Estimates, from a fitted model

Columns: ML-estimated mean atomic volume [Å³]; ML-estimated melting temperature [K]
Br2C5Co2H11NS, 11.76 498
K2ZrGa2O6, 14.42 1719
Cr3Cs6Se4O20, 18.23 1115
rubidium lithium selenide (RbLiSe), 26.6 1109
Rb2B3PS8, 22.8 812
MnH8C5NBr3O (P21/c), 13.81 481
K2MnBr4, 32.8 800
ZnCa2P2O8, 12.45 1485
Li2HfRb6O6, 19.55 1115
GdNiSbO, 17.70 1622
sodium gallium vanadium oxide (Na3GaV4O9), 10.70 1705
MnLa3SrHO8, 13.23 1866
K2SBr4O2 (No. 14), 27.9 480
BaH18I2O9, 11.86 532
lithium bismuth molybdenum oxide (LiBi2MoO6), 13.45 1180
potassium indium silver telluride (K2InAg3Te4) (No. 62), 30.6 967
Fe2Al7MgY6Si4, 19.00 1628
cadmium erbium sodium sulfide (CdErNaS3), 22.8 1384
Sr3In2P6H6O18, 12.95 1041
Na2AgMoF6, 14.17 837
W3AlLiK2O12, 14.50 1165
LiSm2Ti2S2O5, 14.73 1780
CoH4Na2O16V4 (P-1), 11.70 827
LiGaSe2O8, 12.31 856
PtNCl3, 24.1 394
Ag2CaFeF7, 14.03 914
C6F5H4Mo2Se4, 15.36 547
DyCo2.9Ni0.1B2, 11.05 1943
molybdenum tantalum selenide (Mo0.41Ta0.59Se2), 21.2 1493
K7AlH2C4O12F4 (P-1), 13.95 916
AlNa3CF7, 12.45 800
strontium titanium ruthenium oxide (Sr3TiRu2O9), 12.14 1896